Within ML-r²SCAN+rVV10 with HSE06 band edges, a sulfur antisite on the tin site (S_{Sn}) in Zn2SnS4 in I-4 (remark: further charges may be stable) is found to have an E(-/0) - E_VBM of 1.89 eV.

a Th2BiTe(10-11) slab in P6_3/mmc was studied in ML-r²SCAN+rVV10, where its surface energy equals 1.03 J m-2.

Within ML-HSE06, an AgIn3As2Te2(001) slab in P-4m2 (from the bulk band edges) is found to have an ionization potential of 5.14 eV.

the BaO(100) [Fm-3m]/CuInS2(110) [I-42d] interface was studied in ML-r²SCAN+rVV10 (remark: this method failed a lab check), where its separation work equals 0.79 J m-2.

Within ML-r2SCAN, amorphous Al2O3 covered by BeSi3, interfacial oxygen 4.5 nm⁻² (remark: a learned potential made the glass) is found to have an unrelaxed work of separation of 2.64 J m-2.

Within ML-r2SCAN, the (101) surface of Fe4SiC4 in Pnnm is found to have a surface energy of 1.67 J m-2.

A vacant phosphorus site (Va_{P}) in K2NiP2 in Cmcm was studied in ML-DD-RSH-CAM (remark: further charges may be stable), where its E(-/0) - E_VBM equals 1.79 eV.

Within ML-r2SCAN, nickel-iron-yttrium glass (62 at.% Ni, 26 at.% Fe and 12 at.% Y) (remark: a learned potential made the glass) is found to have a gravimetric density of 7.81 g/cc.

Sr vacancy in Sr2SnS5 in P21212 (in the growth that favours it most) was studied in ML-r²SCAN+rVV10 with HSE06 band edges (remark: further charges may be stable), where its midgap formation energy equals 1.41 eV.

a SmIr3Sc2(10-11) slab in P6/mmm was studied in ML-r2SCAN, where its E_ads of NH3 (r2SCAN) equals -1.21 eV.

Within ML-r²SCAN with HSE06's shift, Ba-doped La2O3 glass (23 cation % Ba) (remark: a learned potential made the glass; this method failed a lab check) is found to have a predicted E_Tauc of 4.56 eV.

a Cd9Al2P8(111) slab in Cc was studied in ML-r2SCAN, where its surface energy equals 0.56 J m-2.